Crystal; Method; Remark; p-type barrier height [eV]
Ta2AlC on β-Ga2O3(100); ML-r²SCAN with HSE06 band edges; this method failed a lab check; 4.14